Compound  Symmetry  System  Method  Remark  Result
Pm-3m NiAl(110) on P21/m HfSe3(001)  -  -  ML-r2SCAN+rVV10 with HSE06 band edges  this method failed a lab check  barrier height Φ$_{Bn}$ 0.12 eV
cubic indium arsenide  F$\bar{4}$3m  substitutional Mo impurity at the As site  ML-hybrid DFT (HSE06)  further charges may be stable  charge-state transition level (0/−1) referenced to the VBM 0.44 eV